# Output of a DFT surrogate (not first-principles results)

Compound; Space group; Method; Mean linear thermal expansion at 300 K by r2SCAN [10⁻⁶/K]
WNiCu2; P4/nmm; ML-r2SCAN, quasi-harmonic to first order; 10.5